Neural-network predictions (not calculations).

At the ML-r²SCAN+rVV10 with HSE06 band edges level, MoSSe monolayer (S side down) supported on RhTe2 (remark: this method failed a lab check) shows a ΦBn of 0.59 eV.
According to ML-r²SCAN+rVV10 with HSE06 band edges, monolayer HfS2 on Ni(111) (remark: this method failed a lab check) has a ΦBn of 0.36 eV.
At the ML-r²SCAN+rVV10 with HSE06 band edges level, WS2 monolayer supported on Ir(100) (remark: this method failed a lab check) shows a ΦBn of 0.94 eV.
At the ML-r²SCAN+rVV10 with HSE06 band edges level, PtS2 monolayer supported on VN(100) (remark: this method failed a lab check) shows a ΦBn of 0.65 eV.
At the ML-r²SCAN+rVV10 with HSE06 band edges level, monolayer WSe2 on Ti3C2Cl2 (remark: this method failed a lab check) shows a ΦBn of 1.14 eV.
According to ML-r²SCAN+rVV10 with HSE06 band edges, TiS3 monolayer supported on Y(10-10) (remark: this method failed a lab check) has a ΦBn of 0.00 eV.
At the ML-r²SCAN+rVV10 with HSE06 band edges level, monolayer GeS on WSi2(110) (remark: this method failed a lab check) shows a ΦBn of 0.89 eV.
At the ML-r²SCAN+rVV10 with HSE06 band edges level, monolayer MoS2 on Hf(10-10) (remark: this method failed a lab check) shows a ΦBn of 0.98 eV.
According to ML-r²SCAN+rVV10 with HSE06 band edges, Bi2Te3 monolayer supported on Ti(10-10) (remark: this method failed a lab check) has a ΦBn of -0.55 eV.
At the ML-r²SCAN+rVV10 with HSE06 band edges level, WSe2 monolayer supported on ZrSiS (remark: this method failed a lab check) shows a ΦBn of 1.35 eV.
At the ML-r²SCAN+rVV10 with HSE06 band edges level, PtTe2 monolayer supported on Rh(100) (remark: this method failed a lab check) shows a ΦBn of 1.02 eV.
At the ML-r²SCAN+rVV10 with HSE06 band edges level, ZrS3 monolayer supported on Al(111) (remark: this method failed a lab check) shows a ΦBn of 0.08 eV.
According to ML-r²SCAN+rVV10 with HSE06 band edges, antimonene monolayer supported on VTe2 (remark: this method failed a lab check) has a ΦBn of 1.23 eV.
At the ML-r²SCAN+rVV10 with HSE06 band edges level, ZrS2 monolayer supported on V(110) (remark: this method failed a lab check) shows a ΦBn of 0.66 eV.
At the ML-r²SCAN+rVV10 with HSE06 band edges level, monolayer BiOI on Re(0001) (remark: this method failed a lab check) shows a ΦBn of -0.63 eV.
At the ML-r²SCAN+rVV10 with HSE06 band edges level, monolayer SnS on CoSi2(111) (remark: this method failed a lab check) shows a ΦBn of 1.32 eV.
At the ML-r²SCAN+rVV10 with HSE06 band edges level, ZrS3 monolayer supported on PdBi2 (remark: this method failed a lab check) shows a ΦBn of 0.06 eV.
At the ML-r²SCAN+rVV10 with HSE06 band edges level, PtS2 monolayer supported on CoSi2(110) (remark: this method failed a lab check) shows a ΦBn of 1.10 eV.
According to ML-r²SCAN+rVV10 with HSE06 band edges, SnO monolayer supported on Rh(110) (remark: this method failed a lab check) has a ΦBn of 2.12 eV.
According to ML-r²SCAN+rVV10 with HSE06 band edges, MoSe2 monolayer supported on NbC(100) (remark: this method failed a lab check) has a ΦBn of 0.30 eV.
According to ML-r²SCAN+rVV10 with HSE06 band edges, h-BN monolayer supported on Nb(100) (remark: this method failed a lab check) has a ΦBn of 1.64 eV.
According to ML-r²SCAN+rVV10 with HSE06 band edges, phosphorene monolayer supported on Pd(111) (remark: this method failed a lab check) has a ΦBn of 0.50 eV.
According to ML-r²SCAN+rVV10 with HSE06 band edges, WSSe monolayer (Se side down) supported on Tl(10-10) (remark: this method failed a lab check) has a ΦBn of 0.59 eV.
At the ML-r²SCAN+rVV10 with HSE06 band edges level, GeS monolayer supported on TaN(110) (remark: this method failed a lab check) shows a ΦBn of 1.22 eV.